| Formula | Method | Remark | Result |
|---|---|---|---|
| junction between GaAs and Al$_{0.6875}$Ga$_{0.3125}$As$_{0.8125}$Sb$_{0.1875}$ grown on InP(110) | ML-HSE06 + spin-orbit coupling | this method failed a lab check | E$_c$(Al$_{0.6875}$Ga$_{0.3125}$As$_{0.8125}$Sb$_{0.1875}$) - E$_c$(GaAs) 0.8 eV |
| junction between In$_{0.4375}$Al$_{0.5625}$As$_{0.625}$Sb$_{0.375}$ and In$_{0.3125}$Al$_{0.375}$Ga$_{0.3125}$As$_{0.5}$Sb$_{0.5}$ grown on InAs(001) | ML-HSE06 + spin-orbit coupling | this method failed a lab check | E$_c$(In$_{0.3125}$Al$_{0.375}$Ga$_{0.3125}$As$_{0.5}$Sb$_{0.5}$) - E$_c$(In$_{0.4375}$Al$_{0.5625}$As$_{0.625}$Sb$_{0.375}$) -0.1 eV |
| HgS/AlAs0.8125Sb0.1875 on In0.5625Al0.4375P(001) | ML-HSE06 + spin-orbit coupling | this method failed a lab check | E$_c$(AlAs$_{0.8125}$Sb$_{0.1875}$) - E$_c$(HgS) 1.4 eV |
| Zn0.375Cd0.625Se/In0.4375Al0.1875Ga0.375As on In0.625Al0.375As(001) | ML-HSE06 + spin-orbit coupling | this method failed a lab check | E$_c$(In$_{0.4375}$Al$_{0.1875}$Ga$_{0.375}$As) - E$_c$(Zn$_{0.375}$Cd$_{0.625}$Se) 0.0 eV |
| Al0.3125Ga0.6875Sb/AlSb on InP(001) | ML-HSE06 + spin-orbit coupling | this method failed a lab check | E$_c$(AlSb) - E$_c$(Al$_{0.3125}$Ga$_{0.6875}$Sb) -0.1 eV |
| junction between SiGe (Ge content 25%) and SiGe (Ge content 75%) grown on Si(001) | ML-HSE06 + spin-orbit coupling | this method failed a lab check | E$_c$(Si$_{0.25}$Ge$_{0.75}$) - E$_c$(Si$_{0.75}$Ge$_{0.25}$) 0.2 eV |
| junction between SiGe (Ge content 75%) and SiGe (Ge content 50%) grown on Si(110) | ML-HSE06 + spin-orbit coupling | this method failed a lab check | E$_c$(Si$_{0.5}$Ge$_{0.5}$) - E$_c$(Si$_{0.25}$Ge$_{0.75}$) 0.0 eV |
| junction between In$_{0.125}$Ga$_{0.875}$As$_{0.5625}$P$_{0.4375}$ and HgZnS (Hg content 43.75%) grown on GaAs(001) | ML-HSE06 + spin-orbit coupling | this method failed a lab check | E$_c$(Hg$_{0.4375}$Zn$_{0.5625}$S) - E$_c$(In$_{0.125}$Ga$_{0.875}$As$_{0.5625}$P$_{0.4375}$) -0.7 eV |